Estimates for ideal, clean interfaces

compound  method  remark  result
Pm-3m TbHg(111) on Fd-3m Pd13Te3(111)  surrogate r²SCAN+rVV10  -  work per unit area to separate the interface into two free surfaces 3.76 J m⁻²
hexagonal YGa₂(101̄1) grown on cubic Na(100)  surrogate r²SCAN+rVV10  -  work per unit area to separate the interface into two free surfaces 0.99 J m⁻²
TaN(101̄0) [P6̄2m] grown on cubic BaNbO₃(100)  surrogate r²SCAN+rVV10  -  work per unit area to separate the interface into two free surfaces 3.39 J m⁻²
I41/amd TiO2(112) on Fm-3m BaO(100)  surrogate r²SCAN+rVV10  -  work per unit area to separate the interface into two free surfaces 0.67 J m⁻²
hexagonal Tb(101̄1) grown on orthorhombic Nb₅B₆(010)  surrogate r²SCAN+rVV10  -  work per unit area to separate the interface into two free surfaces 3.55 J m⁻²
Pm-3m TaIr3(111) on I4/mmm K2MgH4(001)  surrogate r²SCAN+rVV10  this method failed a lab check: work of separation  work per unit area to separate the interface into two free surfaces 0.72 J m⁻²
tetragonal CoF₂(100) grown on rhombohedral AgScO₂(011̄2)  surrogate r²SCAN+rVV10  -  work per unit area to separate the interface into two free surfaces 1.02 J m⁻²
cubic Pt(111) grown on cubic TiW(100) [bcc (100)]  surrogate r²SCAN+rVV10  -  work per unit area to separate the interface into two free surfaces 5.75 J m⁻²
tetragonal SnO₂(110) grown on cubic Tl₂PtCl₆(110)  surrogate r²SCAN+rVV10  -  work per unit area to separate the interface into two free surfaces 0.47 J m⁻²
cubic PdCu₃(110) grown on cubic TmTl(100)  surrogate r²SCAN+rVV10  -  work per unit area to separate the interface into two free surfaces 3.47 J m⁻²
cubic TmAu(110) grown on tetragonal Ni₂B(110)  surrogate r²SCAN+rVV10  -  work per unit area to separate the interface into two free surfaces 3.6 J m⁻²
hexagonal PtSb(101̄0) grown on tetragonal ZnGeAs₂(101)  surrogate r²SCAN+rVV10  this method failed a lab check: work of separation  work per unit area to separate the interface into two free surfaces 0.66 J m⁻²
cubic Ti₂C(100) grown on trigonal IrGe₄(101̄1)  surrogate r²SCAN+rVV10  -  work per unit area to separate the interface into two free surfaces 2.8 J m⁻²
tetragonal PdHg(101) grown on cubic Pd(110)  surrogate r²SCAN+rVV10  -  work per unit area to separate the interface into two free surfaces 2.7 J m⁻²
rhombohedral KBrO₃(112̄0) grown on orthorhombic As₂SO₆(001)  surrogate r²SCAN+rVV10  -  work per unit area to separate the interface into two free surfaces 0.28 J m⁻²
hexagonal Ta₄AlC₃(0001) grown on cubic CsPbF₃(110)  surrogate r²SCAN+rVV10  this method failed a lab check: work of separation  work per unit area to separate the interface into two free surfaces 0.93 J m⁻²
hexagonal Nb₂GaC(0001) grown on hexagonal Zr(0001)  surrogate r²SCAN+rVV10  -  work per unit area to separate the interface into two free surfaces 4.39 J m⁻²
orthorhombic TaB(010) grown on tetragonal Gd₂BiO₂(103)  surrogate r²SCAN+rVV10  -  work per unit area to separate the interface into two free surfaces 2.82 J m⁻²
R-3c LaCuO3(11-20) on P-3m1 Ta2C(0001)  surrogate r²SCAN+rVV10  -  work per unit area to separate the interface into two free surfaces 5.87 J m⁻²
Fm-3m CoSi2(111) on C2/m CoGe(100)  surrogate r²SCAN+rVV10  -  work per unit area to separate the interface into two free surfaces 2.67 J m⁻²
C49-type ZrSi₂(001) covered by Cu₃Au(111)  surrogate r²SCAN+rVV10  this method has passed no lab check, and failed one on pairs that react  reversible work per unit area to separate the interface into two free surfaces 2.66 J m⁻²
hexagonal GaN(112̄0) grown on tetragonal Sr₂ZnN₂(001)  surrogate r²SCAN+rVV10  -  work per unit area to separate the interface into two free surfaces 2.07 J m⁻²
orthorhombic VB(111) grown on cubic Pd(110)  surrogate r²SCAN+rVV10  -  work per unit area to separate the interface into two free surfaces 4.2 J m⁻²
orthorhombic RuP₂(010) grown on monoclinic BiO₂(100)  surrogate r²SCAN+rVV10  -  work per unit area to separate the interface into two free surfaces 1.62 J m⁻²
hexagonal Lu(101̄1) grown on orthorhombic YGe(001)  surrogate r²SCAN+rVV10  -  work per unit area to separate the interface into two free surfaces 2.14 J m⁻²
tetragonal WSi₂(001) grown on trigonal HfS₂(0001)  surrogate r²SCAN+rVV10  this method failed a lab check: work of separation  work per unit area to separate the interface into two free surfaces 0.76 J m⁻²
P42/mnm Ti2N(210) on I-42d CuInTe2(103)  surrogate r²SCAN+rVV10  this method failed a lab check: work of separation  work per unit area to separate the interface into two free surfaces 2.45 J m⁻²
cubic Au(110) grown on trigonal Ni₂In₃(011̄1)  surrogate r²SCAN+rVV10  -  work per unit area to separate the interface into two free surfaces 2.25 J m⁻²
hexagonal Zr₃Al₃C₅(0001) grown on cubic CdSe(110)  surrogate r²SCAN+rVV10  this method failed a lab check: work of separation  work per unit area to separate the interface into two free surfaces 1.29 J m⁻²
hexagonal Zn(101̄0) grown on cubic BeS(110)  surrogate r²SCAN+rVV10  this method failed a lab check: work of separation  work per unit area to separate the interface into two free surfaces 0.36 J m⁻²
Im-3m Ir3Ge7(110) on P-62m SrAs(10-10)  surrogate r²SCAN+rVV10  this method failed a lab check: work of separation  work per unit area to separate the interface into two free surfaces 1.73 J m⁻²
cubic Ta(100) grown on trigonal SrMg₂Bi₂(0001)  surrogate r²SCAN+rVV10  this method failed a lab check: work of separation  work per unit area to separate the interface into two free surfaces 1.78 J m⁻²